# A fitted model's guesses for real and hypothetical materials (not simulated directly)

AgCuCdSiS4 (space group I-4) / ML-r2SCAN+rVV10 / conduction-band effective mass 0.221 mₑ